Machine-learning estimates, not calculations

wurtzite AlN (space group P63mc), In on Al's site next to O on N's site by surrogate hybrid DFT (HSE06) => binding energy of the complex for (In_Al–O_N)^+ formed from In_Al^0 + O_N^+ (isolated defects minus complex) 0.15 eV
corundum (Al2O3), pair made of H at an interstitial site and Co at an interstitial site by ML-hybrid DFT (HSE06) => binding energy of the complex for (Co_i–H_i)^0 formed from Co_i^+ + H_i^- (isolated defects minus complex) 1.32 eV
wurtzite BeO (space group P63mc), pair made of O-site C and Be-site C by ML-estimated hybrid DFT (HSE06) => binding energy of the complex for (C_Be–C_O)^2- formed from C_Be^0 + C_O^2- (isolated defects minus complex) 3.37 eV
HfZrO4 (space group Pc), pair made of N at an interstitial site and Hf-site La, ordered arrangement of the alloy atoms by ML-estimated hybrid DFT (HSE06) => binding energy of the complex for neutral pair from neutral constituents (isolated defects minus complex) 2.34 eV
HfO2 (space group Pca21), pair made of Hf-site Ta and O-site S by ML-estimated hybrid DFT (HSE06) => binding energy of the complex for Fermi level at the host's own trapped hole's level (isolated defects minus complex) -1.14 eV
cuprite Cu2O, pair made of C at an interstitial site and Cu-site Ca by estimated hybrid DFT (HSE06) => binding energy of the complex for EF at midgap (isolated defects minus complex) 0.89 eV
GaN, pair made of Ga-site Si and Ga-site As by estimated hybrid DFT (HSE06) => binding energy of the complex for EF at the VBM (isolated defects minus complex) -0.96 eV
Si, pair made of Cl at an interstitial site and a substitutional In dopant by ML-estimated hybrid DFT (HSE06) => binding energy of the complex for neutral pair from neutral constituents (isolated defects minus complex) 1.66 eV
Ge, pair made of Cl at an interstitial site and a substitutional O dopant by ML-estimated hybrid DFT (HSE06) => binding energy of the complex for neutral pair from neutral constituents (isolated defects minus complex) 2 eV
β-Si3N4, pair made of vanadium at an interstitial site and Fe at an interstitial site by ML-estimated hybrid DFT (HSE06) => binding energy of the complex for (Fe_i–vanadium_i)^2- formed from Fe_i^- + vanadium_i^- (isolated defects minus complex) 1.25 eV
hafnon (HfSiO4), pair made of an O-site vacancy and O-site Cl by ML-estimated hybrid DFT (HSE06) => binding energy of the complex for EF at the CBM (isolated defects minus complex) 0.28 eV
monoclinic ZrO2, pair made of the O self-interstitial and Zr-site Al by surrogate hybrid DFT (HSE06) => binding energy of the complex for EF at the CBM (isolated defects minus complex) 0.05 eV